Predictions of a model fitted to DFT for real and hypothetical materials (not first-principles results)

We ran ML-r2SCAN + spin-orbit coupling on Na₂LaNpTl₂I₁₂ (C2/c, no. 15) and found that its conduction spin splitting is 0.0 meV. When SrLiCa₂SbO₆ (P1̄, no. 2) is calculated with ML-r2SCAN + spin-orbit coupling, the conduction spin splitting is 0.0 meV.